Al4C2SeS (I-4, tetragonal), B-for-C substitution, defect formation energy minimized over growth conditions
functional: ML-r2SCAN with HSE06 band edges
remark: further charges may be stable
formation energy with the Fermi level at midgap: 1.95 eV

KSc5TlCuS9 (I41md, tetragonal), Cu vacancy, defect formation energy minimized over growth conditions
functional: ML-r2SCAN with HSE06 band edges
remark: further charges may be stable
formation energy with the Fermi level at midgap: -0.09 eV

BaCuScTe2Se (Cmcm, orthorhombic), K-for-Ba substitution, defect formation energy minimized over growth conditions
functional: ML-r2SCAN+rVV10 with HSE06 band edges
remark: further charges may be stable
formation energy with the Fermi level at midgap: -0.19 eV

Ge2OSe (R3m, rhombohedral), F-for-Se substitution, defect formation energy minimized over growth conditions
functional: ML-r2SCAN+rVV10 with HSE06 band edges
remark: further charges may be stable
formation energy with the Fermi level at midgap: 1.18 eV

SrSnSb2 (I-42d, tetragonal), antisite Sr on the Sn sublattice, defect formation energy minimized over growth conditions
functional: ML-r2SCAN+rVV10 with HSE06 band edges
remark: further charges may be stable
formation energy with the Fermi level at midgap: 1.55 eV

AgZnInSe3 (Cm), Nd on Ag's site, in the growth that favours it most
functional: ML-r2SCAN+rVV10 with HSE06 band edges
remark: further charges may be stable
formation energy with the Fermi level at midgap: 2.13 eV

CsVPbSe4 (Pm, monoclinic), H interstitial, defect formation energy minimized over growth conditions
functional: ML-r2SCAN with HSE06 band edges
remark: further charges may be stable
formation energy with the Fermi level at midgap: 1.10 eV

Ag2CuAsO4 (P1, triclinic), N-for-O substitution, defect formation energy minimized over growth conditions
functional: ML-r2SCAN with HSE06 band edges
remark: further charges may be stable
formation energy with the Fermi level at midgap: 3.50 eV